# Values estimated by a neural network for possibly hypothetical materials

We ran an ML model of the study of adsorption in HSE06 (starting from r²SCAN's structures) on the (102) surface of Fe2ReZn [P4/mmm] and found that its ΔE_H* (HSE06) is -0.96 eV.
When the V4AgSe8 (101) surface [C2/m, monoclinic] is calculated with ML-r²SCAN, the H adsorption energy (r2SCAN) is 0.12 eV.
When the GaTi8Ge2 (001) surface [C2/m, monoclinic] is calculated with ML-RPBE, the ΔE_N (RPBE) is -2.81 eV.
We ran ML-RPBE on the Sr20OSe19 (001) surface [P-1, triclinic] and found that its ΔE_H (RPBE) is 0.56 eV.
When the (113) surface of Ta4Be2Nb5Pd2 [Fmmm] is calculated with ML-r²SCAN, the C adsorption energy (r2SCAN) is 0.29 eV.
We ran ML-RPBE on the La2Ga12CuB3Pt9 (110) surface [P4mm, tetragonal] and found that its energy of adsorption of OH (GGA-RPBE) is -0.92 eV.
When the Zn2Cu5Ni (120) surface [Pbam, orthorhombic] is calculated with an ML model of the study of adsorption in HSE06+D4 (starting from r²SCAN's structures), the CO adsorption energy (HSE06+D4) is -1.78 eV.
We ran ML-RPBE on the (112) surface of PdAu3 [I4/mmm] and found that its ΔE_C (RPBE) is 3.58 eV.
We ran ML-RPBE on the Ni3Co6Fe (001) surface [P4/mmm, tetragonal] and found that its ΔE_H (RPBE) is -0.30 eV.
We ran ML-RPBE on the Mn4CrC3 (010) surface [Cmcm, orthorhombic] and found that its ΔE_H (RPBE) is -0.24 eV.
We ran an ML model of the study of adsorption in HSE06+D4 (starting from r²SCAN's structures) on the Ti5As4 (110) surface [I4/m, tetragonal] and found that its energy change on hydrogen adsorption using the HSE06 hybrid functional with Grimme's D4 dispersion is -0.11 eV.
When the (010) surface of Cu2NiAu3S3 [Pbcm] is calculated with ML-RPBE, the ΔE_H (RPBE) is 0.21 eV.